Surrogate-model predictions

Calculations on B on Hf's site next to Fe on Hf's site in HfO2 (space group Pca21) with ML-predicted hybrid DFT (HSE06) yield an E_b for B_Hf^3- + Fe_Hf^2- ⇌ (B_Hf-Fe_Hf)^5- (positive = bound) of -0.43 eV. With ML-hybrid DFT (HSE06), we obtain for Zn at the C position complexed with a Si-site vacancy in 4H-SiC an E_b for Zn_C^2- + V_Si^1- ⇌ (Zn_C-V_Si)^3- (positive = bound) of 1.88 eV. With ML-estimated hybrid DFT (HSE06), we obtain for Ca on Mo's site next to Nb on Mo's site in 2H-MoS2 (space group P63/mmc) an E_b for neutral pair from neutral constituents (positive = bound) of 0.41 eV. With ML-predicted hybrid DFT (HSE06), we obtain for Ca at the Ga position complexed with Si at the Ga position in beta-Ga2O3 an E_b for E_F at the CBM (positive = bound) of 0.56 eV. With surrogate hybrid DFT (HSE06), we obtain for F at the O position complexed with interstitial Cu in wurtzite BeO (space group P63mc, #186) an E_b for F_O^1+ + Cu_i^1+ ⇌ (F_O-Cu_i)^2+ (positive = bound) of -0.59 eV. Calculations on Ba on La's site next to Sn on Al's site in rhombohedral LaAlO3 (space group R-3c) with surrogate hybrid DFT (HSE06) yield an E_b for neutral pair from neutral constituents (positive = bound) of 4.78 eV. With ML-hybrid DFT (HSE06), we obtain for P on Sn's site next to Si on O's site in rutile SnO2 (space group P42/mnm) an E_b for P_Sn^1+ + Si_O^0 ⇌ (P_Sn-Si_O)^1+ (positive = bound) of 1.66 eV. With ML-hybrid DFT (HSE06), we obtain for Al at the Si position complexed with O at the N position in β-Si3N4 an E_b for E_F at the CBM (positive = bound) of -1.57 eV.